Properties predicted by machine learning for materials that may not exist (not simulated directly).

Task: estimate the ML-r²SCAN+rVV10 with HSE06 band edges result for Pm-3m HoRh(110) on R-3 NaBiO3(0001) (remark: this method failed a lab check; 4f levels left out).
Answer: barrier height ΦBn -0.78 eV

Q: What does ML-r²SCAN+rVV10 with HSE06 band edges give for hexagonal Mg(101̄1) on top of orthorhombic Sb₂Se₃(100) (remark: this method failed a lab check)?
A: The barrier height ΦBn is 0.27 eV.

Task: estimate the ML-r²SCAN+rVV10 with HSE06 band edges result for cubic Bi₂Ru₂O₇(111) on top of tetragonal Ba₂SnO₄(001) (remark: this method failed a lab check).
Answer: barrier height ΦBn 1.73 eV

Q: What does ML-r²SCAN+rVV10 with HSE06 band edges give for orthorhombic Co₂Si(100) on top of orthorhombic AlInN₂(110) [wurtzite (10-10)] (remark: this method failed a lab check)?
A: The barrier height ΦBn is 0.54 eV.

Q: What does ML-r²SCAN+rVV10 with HSE06 band edges give for Fm-3m VH2(111) on P63/mmc CuAlO2(10-10) (remark: this method failed a lab check)?
A: The barrier height ΦBn is 1.51 eV.

Q: What does ML-r²SCAN+rVV10 with HSE06 band edges give for P-6m2 WN(10-10) on F-43m SiC(110), fit 4 (remark: this method failed a lab check)?
A: The barrier height ΦBn is 0.50 eV.

Task: estimate the ML-r²SCAN+rVV10 with HSE06 band edges result for Pm-3m VTc(100) on P-4m2 InGaP2(100) [zincblende (110)] (remark: this method failed a lab check).
Answer: barrier height ΦBn 0.94 eV

Task: estimate the ML-r²SCAN+rVV10 with HSE06 band edges result for cubic LaRh₂(111) on top of rhombohedral Bi₂Te₂Se(0001) (remark: this method failed a lab check).
Answer: barrier height ΦBn -0.61 eV